Machine-learning estimates, not calculations

With ML-HSE06, we obtain for the Sr-As pair (Sr(Zn)–As(O)) in zincite (ZnO) (remark: shallow levels aren't counted) a (+4/+3) thermodynamic transition level above the valence band edge of 0.28 eV.
With ML-HSE06, we obtain for C on Ga's site next to Cu on Ga's site in zinc-blende GaAs in F-43m (remark: shallow levels aren't counted) a (0/−1) thermodynamic transition level above the valence band edge of 0.29 eV.
Calculations on Cl on N's site next to Si on B's site in BN in F-43m with estimated HSE06 yield a binding energy Eb for Fermi level at the conduction band minimum (positive = bound) of 1.99 eV.
Calculations on the Fe-Cu pair (Fe(i)–Cu(Sn)) in rutile SnO2 with surrogate HSE06 yield a binding energy Eb for (Cu(Sn)-Fe(i))[+2] formed from Cu(Sn)[0] + Fe(i)[+2] (positive = bound) of 2.49 eV.
With ML-HSE06, we obtain for the Li-Cl pair (Li(i)–Cl(O)) in theta-Al2O3 (remark: shallow levels aren't counted) a (+2/0) thermodynamic transition level above the valence band edge of 5.42 eV.
Calculations on Cl on C's site next to interstitial Cl in 4H-SiC in P63mc with estimated HSE06 (remark: shallow levels aren't counted) yield a (+2/+1) thermodynamic transition level above the valence band edge of 2.27 eV.
Calculations on Zn(i) diffusion in diamond-cubic C (2+ charge state) with estimated HSE06 yield a migration barrier of 2.12 eV.
Calculations on Mg on Sn's site next to interstitial Be in α-SnO in P4/nmm with ML-predicted HSE06 yield a binding energy Eb for (Mg(Sn)-Be(i))[0] formed from Mg(Sn)[−2] + Be(i)[+2] (positive = bound) of 1.6 eV.
Calculations on the Nb-Lu pair (Nb(Ti)–Lu(Ti)) in rutile TiO2 in No. 136 with estimated HSE06 yield a binding energy Eb for neutral pair from neutral constituents (positive = bound) of 2.84 eV.
With estimated HSE06, we obtain for the Ti-Ta pair (Ti(Zr)–Ta(Hf)) in ordered Hf0.5Zr0.5O2 in No. 7 (ordered alloy structure) a binding energy Eb for Fermi level at the conduction band minimum (positive = bound) of -0.69 eV.
With ML-predicted HSE06, we obtain for Co on Si's site next to F on Si's site in zinc-blende SiGe in F-43m (an ordered alloy) a binding energy Eb for (Co(Si)-F(Si))[−1] formed from Co(Si)[−1] + F(Si)[0] (positive = bound) of 0.52 eV.
With ML-predicted HSE06, we obtain for the Te-Nb pair (Te(As)–Nb(Ga)) in CuAu-I ordered In0.5Ga0.5As (ordered alloy structure) a binding energy Eb for Fermi level at the valence band maximum (positive = bound) of -0.45 eV.
With ML-predicted r2SCAN, we obtain for vanadium migration by the interstitial mechanism in ZrO2 in P21/c (monoclinic, charge +4) a migration barrier of 2.2 eV.
Calculations on the H-Be pair (H(i)–Be(i)) in cubic CdTe with ML-predicted HSE06 (remark: shallow levels aren't counted) yield a (+3/+1) thermodynamic transition level above the valence band edge of 0.31 eV.
Calculations on the Cu-Hf pair (Cu(i)–Hf(Ga)) in beta-Ga2O3 in No. 12 with estimated HSE06 (remark: shallow levels aren't counted) yield a (+2/0) thermodynamic transition level above the valence band edge of 3.59 eV.
With estimated HSE06, we obtain for the Li-Cu pair (Li(i)–Cu(Si)) in alpha-quartz SiO2 a binding energy Eb for (Cu(Si)-Li(i))[−2] formed from Cu(Si)[−3] + Li(i)[+1] (positive = bound) of 3.65 eV.